Surrogate-model predictions

Compound, Symmetry, System, Functional, Result
zinc-blende GaAs, F-43m, F on As's site next to Si on As's site, ML-predicted HSE06, binding energy of the complex (positive means attraction) for (F_As-Si_As)^{-} formed from F_As^{0} + Si_As^{-} 0.24 eV
gallium nitride (GaN), -, gallium-site zirconium neighboring nitrogen-site oxygen, estimated HSE06, binding energy of the complex (positive means attraction) for (O_N-Zr_Ga)^{2+} formed from O_N^{+} + Zr_Ga^{+} -0.49 eV
cubic Y2O3, Ia-3, lithium at an interstitial site neighboring the yttrium vacancy, estimated HSE06, binding energy of the complex (positive means attraction) for Fermi energy at mid-gap 2.41 eV
zinc telluride (ZnTe), -, tellurium-site fluorine neighboring zinc-site aluminum, estimated HSE06, binding energy of the complex (positive means attraction) for Fermi energy at the conduction band edge 0.83 eV